Compound	Space group	Case	Functional	Remark	Result
BInS3	P63cm	-	ML-r2SCAN meta-GGA	-	mean electron mass 0.6 electron masses
amorphous Ti49Co42Al9 oxide	-	-	ML-r2SCAN+rVV10	a learned potential made the glass	density 4.4 g/cm³
Ca3Co2O6	Ccce	-	ML-r2SCAN+U	-	bulk modulus 135 GPa
Ho(SeO3)F	P21/m	-	ML-HSE06 hybrid DFT	-	static permittivity 7
CaLa2C6	Pnma	(110) facet, from the bulk band edges	ML-HSE06 hybrid DFT	-	ionization potential 3.7 eV
C16H17IO3	P-1	-	ML-r2SCAN+rVV10	-	shear modulus 5 GPa
TiN (001) deposited on polar orthorhombic hafnia-structured HfO2 (210)	-	-	ML-r2SCAN+rVV10 with HSE06 band edges	-	electron barrier 1.8 eV
Ta(110) on CaO(110) (rock salt structure)	-	-	ML-r2SCAN+rVV10 with HSE06 band edges	-	electron barrier 1.2 eV
scandium disilicate	P-1	-	ML-r2SCAN+rVV10	-	mean lattice thermal conductivity with one isotope of each element at 300 K by the Boltzmann equation in r2SCAN 4 W/(m K)
Ag2CdGeTe2Se2	C2	neutral Se vacancy, under selenium-rich conditions	ML-r2SCAN+rVV10	-	defect formation energy 1.7 eV
Cr (110) deposited on LiF (110)	-	-	ML-r2SCAN+rVV10	this method failed a lab check	work of separation 0.7 J/m²
Ba6Cu5O15	C2	-	ML-HSE06 hybrid DFT	-	predicted band gap 1.4 eV
a-Al0.71Si0.29OxNy (N/(N+O) = 0.44)	-	-	ML-r2SCAN meta-GGA	a learned potential made the glass	static dielectric constant 9
LiAg2Ge	Fm-3m	-	ML-r2SCAN meta-GGA	-	energy of formation -0.1 eV per atom
CsClO4	I-4	at 300 K	ML-r2SCAN meta-GGA	-	isotopically pure lattice thermal conductivity 0.7 W/(m K)
BaSn(AsO4)2	C2/m	(131) facet	ML-r2SCAN meta-GGA	-	surface energy 0.7 J/m²